Values estimated by a neural network for possibly hypothetical materials.

Compound, Space group, Functional, Maximum spin moment within an atomic sphere [μ_B]
La2Cu3AgAs4Au2, Pnma, ML-r²SCAN, 0.33
C14H8As2MoN12, P-1, ML-r2SCAN+rVV10, 0.92
Mn₂InTe₃Pd₁₂N₆, "P1, no. 1", ML-r²SCAN, 3.74
SrCaCr₄Ga₈, "I4/mmm, no. 139", ML-r²SCAN, 3.16